# Properties predicted by machine learning for possibly hypothetical materials

Calculations on amorphous Si50Mg33Y17 oxide with an ML model of a learned potential yield a volumetric mass density of 3.09 g cm⁻³.
With an ML model of a learned potential, we obtain for amorphous Sb28S59Se13 a volumetric mass density of 3.88 g cm⁻³.
With an ML model of a learned potential, we obtain for amorphous Si66Ta34 oxynitride with 23% N a volumetric mass density of 4.23 g cm⁻³.
Calculations on amorphous Ge16Sb19Te26S39 with an ML model of a learned potential yield a volumetric mass density of 4.30 g cm⁻³.
Calculations on amorphous Mg51Si41Sc8 oxide with an ML model of a learned potential yield a volumetric mass density of 2.78 g cm⁻³.
Calculations on amorphous 57La2O3–43Ga2O3 (mol%) with an ML model of a learned potential yield a volumetric mass density of 5.38 g cm⁻³.
Calculations on amorphous Si0.77La0.23O1.59N0.197 with an ML model of a learned potential yield a volumetric mass density of 3.35 g cm⁻³.
With an ML model of a learned potential, we obtain for amorphous Ti0.57Si0.37Y0.06O1.267N0.469 a volumetric mass density of 3.76 g cm⁻³.
Calculations on amorphous 36.3Y2O3–25Sc2O3–38.7SiO2 (mol%) with an ML model of a learned potential yield a volumetric mass density of 4.20 g cm⁻³.
Calculations on amorphous As35Sb10Se55 with an ML model of a learned potential yield a volumetric mass density of 4.47 g cm⁻³.
Calculations on amorphous Si0.56Al0.31Sr0.13O1.493N0.148 with an ML model of a learned potential yield a volumetric mass density of 2.79 g cm⁻³.
With an ML model of a learned potential, we obtain for amorphous Si15Ga10Se66S9 a volumetric mass density of 3.58 g cm⁻³.
With an ML model of a learned potential, we obtain for amorphous Ge24Sb36Se40 a volumetric mass density of 5.21 g cm⁻³.
Calculations on amorphous Mg0.37Si0.35Ta0.24Al0.04O1.195N0.357 with an ML model of a learned potential yield a volumetric mass density of 4.46 g cm⁻³.
Calculations on amorphous Ga24Sb9S55Se12 with an ML model of a learned potential yield a volumetric mass density of 3.61 g cm⁻³.
Calculations on amorphous Y29S51Te20 with an ML model of a learned potential yield a volumetric mass density of 4.55 g cm⁻³.